Surrogate-model predictions

With surrogate r2SCAN+rVV10, we obtain for Pm-3m TmIn3(111) on Cmcm Zr3AlN(001) a work of separation of 2.55 J/m².